Machine-learning estimates, not calculations

Compound  Symmetry  System  Method  Migration barrier [eV]
Y3Al5O12  Ia-3d  vacancy-mediated I diffusion on the O sublattice, garnet, q = +3  ML-estimated HSE06  2.42
LiTaO3  R3c  Ru hopping between interstitial positions, rhombohedral, q = +2  estimated r2SCAN  2.39
Y2O3  Ia-3  Cl hopping between interstitial positions, bixbyite, q = +1  ML-HSE06  1.81
TiO2  P42/mnm  vacancy-mediated Se diffusion on the O sublattice, rutile, q = +2  ML-r2SCAN  1.92